Approximate values from a learned model for materials that may not exist

Compound & Symmetry & Case & Method & Remark & Result \\
\hline
double perovskite NaLa$_{2}$TaO$_{6}$ & - & - & ML-r2SCAN+U & - & formation enthalpy -3.43 eV/atom \\
AgInSe$_{2}$(110) [I-42d]/CuGaSe$_{2}$(101) [I-42d] junction & - & - & ML-r2SCAN+rVV10 & this method failed a lab check & W$_{sep}$ 0.65 J/m^2 \\
a-Ta$_{0.71}$Ba$_{0.2}$Si$_{0.09}$O$_{2.15}$ & - & - & ML-r2SCAN with HSE06's shift & a learned potential made the glass; this method failed a lab check & estimated band gap energy by the Tauc method 4.82 eV \\
HgGa$_{4}$P$_{4}$Se & R3m, no. 160 & N incorporated on the Se sublattice, in the growth regime where the defect forms most readily & ML-r2SCAN with HSE06 band edges & further charges may be stable & E$_{form}$ (E$_{F}$ at midgap) 2.50 eV \\
BaCa$_{2}$N$_{6}$ & P6/mmm, no. 191 & (11-24) facet & ML-RPBE & - & Cl adsorption energy (RPBE) -1.78 eV \\
amorphous Si51La41Ti8 oxide & - & - & ML-r2SCAN & a learned potential made the glass & formation energy -3.31 eV/atom \\
C$_{10}$H$_{12}$CuN$_{4}$O$_{4}$ & P2$_{1}$/c, no. 14 & - & ML-r2SCAN+rVV10 & - & m$_{h}$ 16.2 m0 \\
amorphous silicon magnesium oxynitride (Si$_{0.71}$Mg$_{0.29}$O$_{1.14}$N$_{0.38}$) & - & - & ML-r2SCAN & a learned potential made the glass & dielectric constant κ (static) 6.95 \\
AlTaO$_{4}$ & C2/m, no. 12 & (001) facet & ML-RPBE & - & N adsorption energy (RPBE) 2.50 eV \\
junction between In$_{0.375}$Al$_{0.4375}$Ga$_{0.1875}$As and AlAsSb (Sb content 75%), strained to GaSb (001) & - & - & ML-HSE06 with spin–orbit coupling & this method failed a lab check & valence-band offset (In$_{0.375}$Al$_{0.4375}$Ga$_{0.1875}$As minus AlAs$_{0.25}$Sb$_{0.75}$) -0.11 eV \\
LaMg2AuIn & I4mm & (111) surface & ML-r2SCAN & - & WF 3.55 eV \\
Cu2BeSiSe2O2 & C2 & - & ML-r2SCANh & - & high-frequency dielectric constant 5.41 \\